Lu2Zr11C6N6 [R-3m] / ML-r²SCAN / phonon contribution to the Helmholtz free energy (T = 100 K): 62.0 meV per atom
BaNiCuAl5 [No. 44] / ML-r²SCAN / position of the lowest plasmon resonance: 13.2 eV
Hf3ZrSn2P2 [No. 156] / ML-r²SCAN / optical dielectric constant (imaginary part, 633 nm): 18.3
Pd2FeGa [P4/mmm] / ML-r²SCAN / absorptive part of the interband relative permittivity at 1.5 eV: 27.7